Estimates for ideal, clean interfaces

Crystal & Theory & Remark & Work of separation [J/m²] \\
\hline
Ir (111)/TaGe$_{2}$ (10$\bar{1}$1) & ML-estimated r2SCAN+rVV10 & - & 4.1 \\
P-421m BaTe3(100) on Fm-3m K2Te(110) & ML-estimated r2SCAN+rVV10 & - & 0.45 \\
PdSi (101)/Sc$_{2}$C (10$\bar{1}$0) & ML-estimated r2SCAN+rVV10 & - & 2.16 \\
Ta$_{5}$B$_{6}$ (010)/TiAl (110) & ML-estimated r2SCAN+rVV10 & - & 4.5 \\
LaRu$_{2}$ (111)/ScPt$_{3}$ (100) & ML-estimated r2SCAN+rVV10 & - & 3.43 \\
Ni (100)/YZn (110) & ML-estimated r2SCAN+rVV10 & - & 3.96 \\
Nb$_{3}$Pt (110)/Sr$_{2}$GeSe$_{4}$ (010) & ML-estimated r2SCAN+rVV10 & this method failed a lab check: work of separation & 2.14 \\
AlInN$_{2}$ (010) [wurtzite (10-10)]/Ar (100) & ML-estimated r2SCAN+rVV10 & - & 0.17 \\